1. In(101) on NaTaO3(010) (orthorhombic perovskite structure): ML-r²SCAN+rVV10 (remark: this method failed a lab check) work of separation 0.46 J/m²
2. Ni(111)/NiSi(210): ML-r²SCAN+rVV10 (remark: this method failed a lab check) work of separation 3.78 J/m²
3. Pd(001)/TiB(210): ML-r²SCAN+rVV10 (remark: this method failed a lab check) work of separation 4.76 J/m²
4. Ni(111)/MoSi-ended Mo₃Si(001): ML-r²SCAN+rVV10 (remark: this method failed a lab check) work of separation 4.28 J/m²